Surrogate-model predictions

With ML-r2SCAN+rVV10, we obtain for the SrPd5(0001)/Fe3Si(100) interface an ideal work of separation of 4.47 J/m2. Calculations on F-43m CdSe(110) on Pbcn Rh2S3(001) with ML-r2SCAN+rVV10 yield an ideal work of separation of 0.83 J/m2. Calculations on the NiS(10-11)/MgV2O6(001) interface with ML-r2SCAN+rVV10 (remark: this method failed a lab check: work of separation) yield an ideal work of separation of 0.59 J/m2. Calculations on the BP(110)/PdS(101) interface with ML-r2SCAN+rVV10 yield an ideal work of separation of 1.5 J/m2.